Estimates, from a fitted model

For each compound: ML-estimated direct gap [electron volts]; ML-estimated Debye temperature [kelvins]; ML-estimated enthalpy of formation [eV/atom]
Rb3Bi2Cl9, 3.76 157 -1.58
Cs9Bi4TeBrCl18, 3.34 133 -1.66
MgBiW₂O₁₀, 3.11 340 -2.01
ordered Al₀.₄In₀.₅Ga₀.₁As, 1.53 293 -0.42
Cs₃Pr₂Cl₉, 6.46 166 -2.59
Sr₃Cr₂MoO₉, 1.61 523 -2.74
RbBaAsO4, 6.19 288 -2.40
PH₉PtC₃Br₂, 3.76 185 -0.21
Eu₃Ag₂Zr₂S₈, 1.54 242 -1.76
Sc₂Pb₂O₇, 2.74 426 -2.28
Cs2AgBiBr0.79I5.21 (space group Fm-3m), 2.02 120 -1.01
SrB₁₂, 1.16 1085 -0.27
In₀.₇₃Ga₀.₂₇CuSe₂, 1.09 231 -0.53
In₄SiC₄ (space group P6₃mc), 1.68 350 0.40
Mn₀.₇₈Sr₀.₂₂TiO₃, 2.43 608 -2.96
AuSi₃As₃, 1.15 268 -0.12